# A fitted model's guesses for real and hypothetical materials (not first-principles results)

an ML model of a dielectric-dependent hybrid + spin-orbit coupling run on LaInO3/LaAl0.5Sc0.5O3 heterojunction, coherently strained to (001)-oriented BaZrO3 (remark: this method failed a lab check) finished: Ev(LaInO3) - Ev(LaAl0.5Sc0.5O3) = 0.06 eV